Surrogate-model predictions

{"formula": "gallium(III) nitride (GaN)", "case": "Na–Cl complex (Na_i–Cl_i)", "xc": "ML-predicted DFT-HSE06", "binding energy (isolated defects minus complex) for Cl_i• + Na_i• -> (Cl_i–Na_i)•• [eV]": -0.09}
{"formula": "monoclinic hafnium dioxide", "sg": "P2_1/c", "case": "Li–Li complex (Li_i–Li_Hf)", "xc": "surrogate DFT-HSE06", "binding energy (isolated defects minus complex) for EF at midgap [eV]": 1.87}
{"formula": "4H-carborundum", "case": "Te–Au complex (Te_C–Au_C)", "xc": "estimated DFT-HSE06", "remark": "shallow levels aren't counted", "acceptor level (0/-) below Ec [eV]": 1.07}
{"formula": "beta-gallia", "sg": "C2/m", "case": "Ni–Te complex (Ni_i–Te_O)", "xc": "ML-predicted DFT-HSE06", "remark": "shallow levels aren't counted", "transition level (6+/4+) above Ev [eV]": 0.37}
{"formula": "2H-tungsten(IV) selenide", "case": "Cu–O complex (Cu_i–O_Se)", "xc": "ML-estimated DFT-HSE06", "binding energy (isolated defects minus complex) for O_Se× + Cu_i× -> (O_Se–Cu_i)× [eV]": 0.07}
{"formula": "BN", "sg": "F-43m", "case": "W on B's site next to a vacancy of B", "xc": "ML-predicted DFT-HSE06", "binding energy (isolated defects minus complex) for neutral pair from neutral constituents [eV]": 6.55}
{"formula": "diamond cubic Si", "sg": "Fd-3m", "case": "Pd on Si's site next to interstitial Cu", "xc": "ML-estimated DFT-HSE06", "binding energy (isolated defects minus complex) for Pd_Si′ + Cu_i× -> (Pd_Si–Cu_i)′ [eV]": 1.05}
{"formula": "GaAs", "sg": "F-43m", "case": "Pd migration by the interstitial mechanism, zinc-blende, charge 0", "xc": "surrogate DFT-r2SCAN", "migration barrier [eV]": 0.29}
{"formula": "Al2O3", "sg": "R-3c", "case": "C migration by the interstitial mechanism, corundum, charge 0", "xc": "surrogate DFT-HSE06", "migration barrier [eV]": 2.48}
{"formula": "germanium oxide (GeO2)", "sg": "P4_2/mnm", "case": "interstitial Co diffusion, rutile, charge state +1", "xc": "surrogate DFT-HSE06", "migration barrier [eV]": 0.48}
{"formula": "alpha-quartz SiO2", "sg": "P3221", "case": "P on O's site next to interstitial Na", "xc": "surrogate DFT-HSE06", "binding energy (isolated defects minus complex) for P_O•• + Na_i• -> (P_O–Na_i)••• [eV]": -0.99}
{"formula": "titania (TiO2)", "sg": "I4_1/amd", "case": "interstitial Au diffusion, anatase, charge state -1", "xc": "ML-DFT-r2SCAN", "migration barrier [eV]": 0.95}
{"formula": "aluminium nitride (AlN)", "case": "N–C complex (N_i–C_N)", "xc": "ML-predicted DFT-HSE06", "remark": "shallow levels aren't counted", "donor level (+/0) above Ev [eV]": 1.75}
{"formula": "β-trisilicon tetranitride", "sg": "P6_3/m", "case": "Y–Y complex (Y_Si–Y_Si)", "xc": "ML-DFT-HSE06", "remark": "shallow levels aren't counted", "double acceptor level (-/2-) above Ev [eV]": 1.71}
{"formula": "bixbyite indium sesquioxide", "case": "Ca–C complex (Ca_In–C_O)", "xc": "estimated DFT-HSE06", "binding energy (isolated defects minus complex) for C_O•••• + Ca_In′ -> (C_O–Ca_In)••• [eV]": 1.85}
{"formula": "magnesia (MgO)", "case": "Ti–Sn complex (Ti_Mg–Sn_Mg)", "xc": "estimated DFT-HSE06", "binding energy (isolated defects minus complex) for EF at midgap [eV]": -0.72}
{"formula": "hexagonal lanthanum(III) oxide", "sg": "P-3m1", "case": "Si–Al complex (Si_La–Al_La)", "xc": "ML-predicted DFT-HSE06", "binding energy (isolated defects minus complex) for neutral pair from neutral constituents [eV]": 0.21}
{"formula": "zirconium orthosilicate (ZrSiO4)", "sg": "I4_1/amd", "case": "interstitial Ag diffusion, zircon-type, charge state +2", "xc": "surrogate DFT-r2SCAN", "migration barrier [eV]": 0.24}
{"formula": "zinc(II) oxide (ZnO)", "case": "vacancy-mediated Ge diffusion on the Zn sublattice, charge state -2", "xc": "ML-estimated DFT-r2SCAN", "migration barrier [eV]": 1.31}
{"formula": "monoclinic zirconium oxide", "sg": "P2_1/c", "case": "Cr–Ca complex (Cr_i–Ca_Zr)", "xc": "estimated DFT-HSE06", "binding energy (isolated defects minus complex) for EF at the CBM [eV]": -0.03}
{"formula": "zircon-type hafnium orthosilicate", "case": "Sc–Re complex (Sc_Si–Re_Si)", "xc": "surrogate DFT-HSE06", "remark": "shallow levels aren't counted", "double donor level (2+/+) above Ev [eV]": 2.58}
{"formula": "2H-MoS2", "sg": "P63/mmc", "case": "F on S's site next to Nb on Mo's site", "xc": "surrogate DFT-HSE06", "binding energy (isolated defects minus complex) for neutral pair from neutral constituents [eV]": 1.35}
{"formula": "hafnium zirconate (HfZrO4)", "sg": "Pc", "case": "Fe–B complex (Fe_Hf–B_Zr), an ordered alloy", "xc": "ML-DFT-HSE06", "remark": "shallow levels aren't counted", "double donor level (2+/+) below Ec [eV]": 5.02}
{"formula": "C", "sg": "Fd-3m", "case": "S migration by the interstitial mechanism, diamond-cubic, charge +2", "xc": "ML-estimated DFT-r2SCAN", "migration barrier [eV]": 4}